As2 Bi1 Se3 Y6 (201) surface in C2/m, no. 12
functional: ML-r2SCAN+rVV10
surface formation energy: 0.96 J m-2

SiC in Pbam, C vacancy
functional: ML-r2SCAN with HSE06 band edges
remark: further charges may be stable
(-/0) level relative to the valence band maximum: 2.77 eV

Al4 Pd3 Zr2 (010) surface in Pnma, no. 62
functional: ML-r²SCAN
workfunction: 4.24 eV

Zr3Cd2C in Cmmm, (021) surface
functional: ML-r²SCAN
workfunction: 3.69 eV

amorphous Ge39Si37P24 oxide
functional: ML-r2SCAN with HSE06's shift
remark: a learned potential made the glass; this method failed a lab check
predicted optical band gap (Tauc): 5.54 eV

In2Ge2O7 in R-3c, at 300 K
functional: ML-r²SCAN
kL (no isotope scattering): 5.8 W/m·K

O6 Sr2 U1 Zn1 in P-1, no. 2
functional: ML-HSE06
ε∞: 3.96

Ag1 Al6 Ca1 (001) surface in P4/mmm, no. 123
functional: ML-r²SCAN
surface formation energy: 1.04 J m-2

La2ScBiIr2F18 in P-4m2
functional: ML-r²SCAN
hole effective mass: 24.6 m_0

SrSnO3–NaTaO3 heterointerface, strained to Sr0.5Pb0.5Ti0.75Ge0.25O3 (001)
functional: an ML model of a dielectric-dependent hybrid+SOC
remark: this method failed a lab check
valence-band edge of the first layer above that of the second layer: -0.33 eV

a-Se-Si-Ge (10 at.% Si and 5 at.% Ge, balance Se)
functional: ML-r2SCAN+D3
remark: a learned potential made the glass
ΔEf: -0.09 eV per atom

Mg1 O4 Si1 Tl2 in Pc, no. 7
functional: ML-G0W0 with spin-orbit coupling
predicted energy band gap: 4.10 eV